# Properties predicted by machine learning for real and hypothetical materials (not calculations)

[ML-r²SCAN+rVV10] a-Si0.39Bi0.36Y0.25O0.295N0.933 (remark: a learned potential made the glass): E = 98 GPa